The ML-estimated band gap of Cu2RbSeS6 is 1.7 eV (room temperature).

The ML-estimated energy of formation of BrO is -0.05 eV/at. (room temperature).